Compound & Space group & Case & Theory & Remark & Result \\
\hline
Fe$_3$Si(100) [Fm-3m]/InSe(0001) [P-6m2] contact & - & - & ML-r2SCAN+rVV10 with HSE06 band edges & this method failed a lab check & φ$_{Bn}$ 0.72 eV \\
Ca$_2$RuZnN & Pmmn & - & ML-DFT (r2SCAN) & - & plasma energy 4.51 eV \\
Ta3S2 & P4/mbm & (201) surface & ML-RPBE & - & ΔE_O (RPBE) -1.82 eV \\
AgGa3As2Te2 & P-4m2 & Ag and Ga on each other's sites, charge: 0 & ML-DFT (r2SCAN) & - & ΔE for site exchange of a nearby atom pair 0.76 eV \\